Machine-learning estimates, not calculations

Task: estimate the surrogate HSE06 result for substitutional B on the Si site directly beside an empty Si lattice site in β-Si3N4 (remark: shallow levels aren't counted).
Answer: transition level below conduction band (0/-1) 4.44 eV

Task: estimate the ML-predicted HSE06 result for the La-on-Ga substitution as a nearest neighbour of C substituting for Ga in wurtzite GaN (remark: shallow levels aren't counted).
Answer: transition level below conduction band (+1/0) 0.17 eV

Q: What does ML-predicted HSE06 give for calcium in place of one gallium atom paired with a gallium vacancy in β-Ga2O3 (remark: shallow levels aren't counted)?
A: The energy of the +1/0 transition below the conduction band bottom is 2.85 eV.

Task: estimate the ML-HSE06 result for a complex of Be at a Mo site and a Hf atom occupying a Mo site in bulk 2H-MoS2 (remark: shallow levels aren't counted).
Answer: depth of the 0/-1 level below the CBM 1.43 eV

Q: What does ML-HSE06 give for a Mg_W substitution beside iron on the tungsten site in bulk 2H-WSe2 (remark: shallow levels aren't counted)?
A: The energy of the 0/-1 transition below the conduction band bottom is 0.95 eV.

Task: estimate the ML-HSE06 result for a nearest-neighbor pair of a nitrogen vacancy and an Ag_B substitution in h-BN in P63/mmc (remark: shallow levels aren't counted).
Answer: distance of the 0/-1 level below the conduction band 3.56 eV

Q: What does surrogate HSE06 give for one C atom in an interstitial position with Mo occupying one Al site as its nearest neighbour in theta-Al2O3 (remark: shallow levels aren't counted)?
A: The transition level below conduction band (+4/+3) is 6.03 eV.

Task: estimate the estimated HSE06 result for a magnesium atom occupying a hafnium site paired with a F_i interstitial in HfZrO4 in Pc (an ordered alloy) (remark: shallow levels aren't counted).
Answer: transition level below conduction band (-1/-3) 3.77 eV

Q: What does ML-HSE06 give for F on P's site next to O on P's site in zinc-blende GaP in F-43m (remark: shallow levels aren't counted)?
A: The ε(0/-1) measured down from the conduction band edge is 0.68 eV.

Task: estimate the estimated HSE06 result for an extra, interstitial Na atom beside substitutional P on the In sublattice in zinc-blende InP in F-43m (remark: shallow levels aren't counted).
Answer: transition level below conduction band (+2/+1) 0.84 eV

Q: What does ML-HSE06 give for the 1NN complex of the N interstitial with a single F atom replacing O in quartz (SiO2) in P3221 (remark: shallow levels aren't counted)?
A: The depth of the +2/+1 level below the CBM is 7.2 eV.

Q: What does ML-HSE06 give for the first-neighbour pair formed by the V_Ga defect and Mn occupying one Ga site in InGaZnO4 in P2/m (an ordered alloy) (remark: shallow levels aren't counted)?
A: The -1/-2 thermodynamic level below the CBM is 1.34 eV.

Task: estimate the ML-estimated HSE06 result for W at a site normally held by Al directly beside substitutional Hf on the Al site in 2H-AlN (remark: shallow levels aren't counted).
Answer: ε(+4/+3) measured down from the conduction band edge 4.66 eV

Q: What does ML-estimated HSE06 give for one Sn atom in place of a host Hf atom and an interstitial Mn atom side by side in HfO2 in Pca21 (remark: shallow levels aren't counted)?
A: The E_C − ε(-4/-5) is 0.17 eV.

Task: estimate the ML-predicted HSE06 result for N at a Si site beside Ag on the Si site in Si-I (remark: shallow levels aren't counted).
Answer: E_C − ε(0/-1) 0.46 eV

Q: What does ML-estimated HSE06 give for the Cu interstitial with Be substituting for Si as its nearest neighbour in HfSiO4 in I41/amd (remark: shallow levels aren't counted)?
A: The energy of the +1/0 transition below the conduction band bottom is 5.88 eV.

Q: What does surrogate HSE06 give for a complex of aluminum on the zirconium site and a S_O substitution in m-ZrO2 (remark: shallow levels aren't counted)?
A: The depth of the +5/+3 level below the CBM is 4.1 eV.

Task: estimate the surrogate HSE06 result for the V_Zn defect next to C on the Zn sublattice in wurtzite ZnO in P63mc (remark: shallow levels aren't counted).
Answer: transition level below conduction band (+2/+1) 2.44 eV

Task: estimate the ML-predicted HSE06 result for the P_Sc substitutional defect in the first coordination shell of a single La atom replacing Sc in bixbyite Sc2O3 (remark: shallow levels aren't counted).
Answer: +2/0 level below the conduction band minimum 1.83 eV

Task: estimate the surrogate HSE06 result for an extra, interstitial sodium atom beside a Ti_Be substitution in wurtzite BeO (remark: shallow levels aren't counted).
Answer: CBM-referenced depth of ε(-1/-2) 0.94 eV

Q: What does estimated HSE06 give for substitutional C on the O sublattice paired with Ca in place of one In atom in bixbyite In2O3 (remark: shallow levels aren't counted)?
A: The distance of the +3/+1 level below the conduction band is 0.02 eV.

Task: estimate the ML-estimated HSE06 result for the Li_Ga-Cl_i complex in ZB GaAs (remark: shallow levels aren't counted).
Answer: distance of the +1/0 level below the conduction band 1.28 eV

Task: estimate the ML-HSE06 result for substitutional B on the Ge site immediately neighbouring the N_O substitutional defect in hexagonal GeO2 (remark: shallow levels aren't counted).
Answer: ε(0/-1) measured down from the conduction band edge 2.43 eV

Q: What does ML-estimated HSE06 give for substitutional Sr on the Al site adjacent to B on the Al sublattice in cubic AlAs (remark: shallow levels aren't counted)?
A: The +1/0 transition level relative to the CBM (downward) is 1.82 eV.

Q: What does ML-predicted HSE06 give for a sodium atom at an interstitial site beside selenium at an arsenic site in cubic BAs (remark: shallow levels aren't counted)?
A: The energy of the +2/0 transition below the conduction band bottom is 0.71 eV.